a-Si21.6La13.7B6.2O29.2N29.2 by ML-r2SCAN+rVV10 (remark: a learned potential made the glass) => Young's modulus E 99 GPa
InP0.8125As0.1875/CdS interface, coherently strained to (001)-oriented GaSb by ML-HSE06+SOC (remark: this method failed a lab check) => valence band step from CdS to InAs0.1875P0.8125 0.92 eV